Machine-learning estimates for real and hypothetical materials (not simulated directly).

Crystal & Functional & Remark & n-type SBH [eV] \\
\hline
TiSi$_2$ (010) (Cmcm)/Sb$_2$AsS$_2$ (20$\bar{1}$) (C2/m) interface & ML-r2SCAN+rVV10 with HSE06 band edges & this method failed a lab check & 0.29 \\
Ta$_3$S$_2$ (010) (Aem2)/Gd$_2$O$_3$ (110) (Ia$\bar{3}$) interface & ML-r2SCAN+rVV10 with HSE06 band edges & this method failed a lab check; 4f levels left out & 3.41 \\
Ta$_3$Al$_2$C (100) (P4$_1$32)/NaH (100) (Fm$\bar{3}$m) interface, coincidence cell 2 & ML-r2SCAN+rVV10 with HSE06 band edges & this method failed a lab check & 1.30 \\
Ti (10$\bar{1}$0) (P6$_3$/mmc)/KO (111) (Cmce) interface, coincidence cell 3 & ML-r2SCAN+rVV10 with HSE06 band edges & this method failed a lab check & 2.78 \\
Ti$_2$GaC (0001) (P6$_3$/mmc)/K$_2$PdCl$_4$ (001) (P4/mmm) interface & ML-r2SCAN+rVV10 with HSE06 band edges & this method failed a lab check & 0.96 \\
Fm-3m Cu(111) on Fm-3m PbS(100), fit 2 & ML-r2SCAN+rVV10 with HSE06 band edges & this method failed a lab check & -0.20 \\
TiC (100) (Fm$\bar{3}$m)/ZnSnSb$_2$ (110) (I$\bar{4}$2d) interface & ML-r2SCAN+rVV10 with HSE06 band edges & this method failed a lab check & 0.18 \\
Co$_2$Si (001) (Pnma)/TeO$_2$ (101) (P4$_1$2$_1$2) interface & ML-r2SCAN+rVV10 with HSE06 band edges & this method failed a lab check & 1.80 \\
Fd-3m MgCu2(111) on I-42d CuAlS2(101) & ML-r2SCAN+rVV10 with HSE06 band edges & this method failed a lab check & 1.58 \\
P6/mmm NbAu2(10-10) on Pm-3m Mg3NF3(100) & ML-r2SCAN+rVV10 with HSE06 band edges & this method failed a lab check & 1.94 \\
ZrGe (110) (Pnma)/AgYTe$_2$ (001) (P$\bar{4}$2$_1$m) interface & ML-r2SCAN+rVV10 with HSE06 band edges & this method failed a lab check & 0.55 \\
TiSi$_2$ (010) (Fddd)/PbTiO$_3$ (100) (P4mm) interface & ML-r2SCAN+rVV10 with HSE06 band edges & this method failed a lab check & 0.43 \\
Ta$_2$GaC (0001) (P6$_3$/mmc)/Ga$_2$AsP (001) (P$\bar{4}$m2) [zincblende (100)] interface & ML-r2SCAN+rVV10 with HSE06 band edges & this method failed a lab check & 1.03 \\
Im-3m Na(110) on F-43m AlP(110) & ML-r2SCAN+rVV10 with HSE06 band edges & this method failed a lab check & 0.54 \\
LaGa$_2$ (10$\bar{1}$2) (P6/mmm)/TlInS$_2$ (10$\bar{1}$0) (P6$_3$/mmc) interface & ML-r2SCAN+rVV10 with HSE06 band edges & this method failed a lab check & -0.18 \\
Mn5Ge3 (10-10) (P63/mcm) on top of barium hexafluorostannate (01-12) (R-3) & ML-r2SCAN+rVV10 with HSE06 band edges & this method failed a lab check & 1.29 \\